{"compound": "HoTiGe", "space_group": "P4/nmm", "system": "Ho and Ti on each other's sites, charge: 0", "method": "ML-r²SCAN", "energy cost of swapping two nearby atoms [eV]": 1.79}
{"compound": "amorphous Ga66Ba24Ti10 oxide", "method": "ML-r2SCAN with HSE06's shift", "remark": "a learned potential made the glass; this method failed a lab check", "estimated optical gap E_opt from Tauc extrapolation [eV]": 4.22}
{"compound": "Ca2MgWO6", "space_group": "Fm-3m, No. 225", "method": "ML-r²SCAN", "bulk modulus [GPa]": 151}
{"compound": "Na2O(110) (Fm-3m) on a Ba3As14(010) (P2_1/c) substrate", "method": "ML-r2SCAN+rVV10 with HSE06 band edges", "valence band step from the substrate to the film [eV]": -1.48}
{"compound": "Cs2UO2(NO3)4", "space_group": "P2_1/c, No. 14", "system": "one nitrogen and one uranium atom with their lattice sites swapped, charge: 0", "method": "ML-r²SCAN", "energy cost of swapping two nearby atoms [eV]": 5.12}
{"compound": "a-Ge20.8Ga15.1O64.2", "method": "ML-r2SCAN+rVV10", "remark": "a learned potential made the glass", "mass density ρm [g/cm3]": 4.39}
{"compound": "a-B–Si–Al–O–N (27.6 at.% B, 8.2 at.% Si, 7.3 at.% Al, 33 at.% O and 23.9 at.% N)", "method": "ML-r2SCAN with HSE06's shift", "remark": "a learned potential made the glass; this method failed a lab check", "estimated optical gap E_opt from Tauc extrapolation [eV]": 5.09}
{"compound": "La5IGe2", "space_group": "I4/mcm", "method": "ML-r²SCAN", "bulk modulus [GPa]": 45.9}